Ge1 K2 Te2 [Cmc21] | ML-r2SCAN+rVV10, averaged at 300 K | average effective mass of holes: 1.38 mₑ
Ba1 Cs1 F6 Rh1 [F-43m] | ML-DFT (r2SCAN) | hole mass: 28.7 mₑ
Fe1 O4 Ti1 Zn1 [Cmcm] | ML-r2SCAN+U | hole mass: 9.8 mₑ
Cs1 O4 Pu1 Ra1 [I4mm] | ML-DFT (r2SCAN) | hole mass: 5.1 mₑ